Values estimated by a neural network for real and hypothetical materials

compound; symmetry; method; result
VCoGe4; I4/mcm; ML-r²SCAN; ε_2 at 1 eV excluding the intraband (Drude) term 37
Ti2Pt3AgAl14; I4mm; ML-r²SCAN; magnetic moment 0.00 μB/atom
V6NiRu5; Immm; ML-r²SCAN; density of states at the Fermi level 1.0 per eV per atom
FrRb2K3Cl6; C2/m; ML-HSE06; predicted direct gap E_g^dir 6.2 eV
Ca2LaSbO6; Pc; ML-r2SCAN with spin–orbit coupling; conduction band spin-splitting energy 0 meV
NaRhF5; C2/c; ML-r2SCAN shifted to the HSE06 gap; ideal solar cell efficiency η (thickness L = 0.5 μm, direct absorption) 6 %
TeF4; C2/c; ML-r²SCAN; r²SCAN energy gap without spin-orbit interaction 4.9 eV
Y2RhGa3; P63/mmc; ML-r²SCAN; ε_2 at 5 eV excluding the intraband (Drude) term 9